Q: What does ML-r2SCAN give for triclinic Sr13Ga14O42 (strontium gallium oxide) [P-1]?
A: The ΔHf is -2.24 eV atom⁻¹.

Task: estimate the ML-r2SCAN result for cubic Hf3ScAg9N7 (hafnium scandium silver nitride) [Fm-3m].
Answer: B0 158 GPa

Q: What does ML-r2SCAN give for Rh-doped Mo at 600 K?
A: The segregation free energy at grain boundaries (ΔF_seg) is -1.25 eV.

Q: What does ML-r2SCAN give for the (001) surface of TiReSb [P4/nmm]?
A: The vacuum work function is 4.37 eV.

Q: What does ML-HSE06 + SOC give for the InGaSb (In fraction 0.4375)/InAlSb (In fraction 0.1875) interface (substrate: AlP(110)) (remark: this method failed a lab check)?
A: The electron barrier from the first layer into the second layer is 0.05 eV.

Task: estimate the ML-r2SCAN result for amorphous Si-Y-Mg-O (cation ratio Si:Y:Mg = 91:7:2) (remark: a learned potential made the glass).
Answer: formation energy -2.97 eV atom⁻¹

Task: estimate the ML-r²SCAN+rVV10 result for Sr2TiO4 (001) with a Sr (111) overlayer (remark: this method failed a lab check).
Answer: work of separation W_sep 0.95 J/m2

Task: estimate the ML-r²SCAN+rVV10 result for the (100) facet of monoclinic LiPSeS2 [C2/m] (from the bulk band edges).
Answer: ionization energy 6.00 eV